Surrogate-model predictions

When a vacancy of Si next to interstitial K in 3C-SiC (F-43m) is calculated with surrogate HSE06 (remark: shallow levels aren't counted), the transition level above valence band (0/-1) is 1.82 eV.
When the As-S pair (As_O–S_O) in sapphire (aluminium oxide) is calculated with surrogate HSE06 (remark: shallow levels aren't counted), the transition level above valence band (0/-1) is 3.94 eV.
We ran ML-estimated HSE06 on the Cr-F pair (Cr_i–F_i) in monoclinic hafnium dioxide (remark: shallow levels aren't counted) and found that its transition level above valence band (+3/+2) is 1.16 eV.
We ran estimated HSE06 on the F-Na pair (F_i–Na_i) in monoclinic zirconium oxide (remark: shallow levels aren't counted) and found that its transition level above valence band (+1/0) is 1.11 eV.
We ran ML-estimated HSE06 on interstitial C next to interstitial Si in diamond cubic Si (Fd-3m) (remark: shallow levels aren't counted) and found that its transition level above valence band (+1/0) is 0.57 eV.
When the Te-Zr pair (Te_O–Zr_La) in hexagonal lanthanum(III) oxide (P-3m1) is calculated with ML-HSE06 (remark: shallow levels aren't counted), the transition level above valence band (+3/+1) is 1.78 eV.
We ran ML-HSE06 on the B-In pair (B_Hf–In_Hf) in ordered Hf0.5Zr0.5O2 (Pc) (chemically ordered alloy) (remark: shallow levels aren't counted) and found that its transition level above valence band (-2/-4) is 5.35 eV.
When interstitial Cl next to interstitial Na in C (Fd-3m) is calculated with ML-predicted HSE06 (remark: shallow levels aren't counted), the transition level above valence band (+1/0) is 3.25 eV.
When the Sc-Sr pair (Sc_Al–Sr_Al) in AlN (aluminium nitride) is calculated with ML-HSE06 (remark: shallow levels aren't counted), the transition level above valence band (+1/0) is 0.76 eV.
We ran ML-HSE06 on the Lu-P pair (Lu_Si–P_Si) in beta-trisilicon tetranitride (P63/m) (remark: shallow levels aren't counted) and found that its transition level above valence band (0/-2) is 4.42 eV.
We ran estimated HSE06 on the Ca-Cu pair (Ca_Ga–Cu_i) in beta-gallia (remark: shallow levels aren't counted) and found that its transition level above valence band (+2/+1) is 0.3 eV.
When the F-Be pair (F_N–Be_i) in GaN (gallium(III) nitride) is calculated with ML-predicted HSE06 (remark: shallow levels aren't counted), the transition level above valence band (+2/0) is 2.94 eV.